Q: What does ML-r²SCAN give for a NbSn2/SiGe(110) Schottky contact?
A: The interface energy per unit area is 0.93 J m⁻².

Q: What does ML-r²SCAN+rVV10 with HSE06 band edges give for Pm-3m KZnF3(110) contacted by P-6m2 WN(0001) (remark: this method failed a lab check)?
A: The n-SBH is 2.07 eV.

Q: What does ML-r²SCAN+rVV10 with HSE06 band edges give for P4/nmm HfSiS(001) on Pnma SrHfO3(001) (remark: this method failed a lab check)?
A: The n-SBH is 2.33 eV.

Task: estimate the ML-r²SCAN result for tetragonal Ti3Pt2Ga (P4/mmm).
Answer: formation enthalpy -0.82 eV per atom

Q: What does ML-r²SCAN give for the a-SiO2/a-HfO2 heterostructure with a ternary oxide interlayer of 75 cation% Rb and 25 cation% Ba (remark: a learned potential made the glass; this method failed a lab check; the HfO2 is largely crystalline)?
A: The ΔVt is -2.050 V.

Q: What does ML-r²SCAN give for hexagonal VGa2 (P6/mmm)?
A: The G is 77 GPa.

Task: estimate the ML-r²SCAN+rVV10 result for Fm-3m HfC(100) on P-6m2 NbN(10-11) (remark: this method failed a lab check).
Answer: separation work 3.41 J m⁻²

Task: estimate the ML-r²SCAN with HSE06's shift result for amorphous Zr0.43Hf0.38Si0.19O1.479N0.347 (remark: a learned potential made the glass; this method failed a lab check).
Answer: predicted Tauc gap 3.96 eV

Task: estimate the ML-r²SCAN result for a W3Ni/a-SiO2 gate stack (remark: a learned potential made the glass).
Answer: work of separation with slabs frozen at the interface geometry 1.46 J m⁻²

Task: estimate the ML-r²SCAN result for Ca5Tb4Ge10 (Amm2) (remark: 4f levels left out).
Answer: predicted bandgap energy 0.00 eV

Task: estimate the ML-r²SCAN with HSE06's shift result for amorphous Zr0.81Al0.19O0.762N0.762 (remark: a learned potential made the glass; this method failed a lab check).
Answer: predicted Tauc gap 3.11 eV

Q: What does ML-GGA-PBEsol give for a (0001)-oriented surface of hexagonal Y5As3 (P63/mcm)?
A: The WF is 2.79 eV.

Task: estimate the ML-r²SCAN+rVV10 result for the Ag(111)/Mo2N(001) interface (remark: this method failed a lab check).
Answer: ideal work of separation (W_sep) 2.29 J m⁻²

Task: estimate the ML-r²SCAN+U result for tetragonal ZnMn4O5 (I-4) (remark: without LO-TO splitting).
Answer: highest optical phonon frequency at Γ 508 1/cm

Q: What does ML-r²SCAN+rVV10 give for amorphous (La2O3)0.74(Y2O3)0.26 (remark: a learned potential made the glass)?
A: The material density is 5.93 g/cc.

Task: estimate the ML-r²SCAN+D4 result for a (02-21)-oriented surface of rhombohedral titanium(IV) telluride (R-3m).
Answer: WF 5.08 eV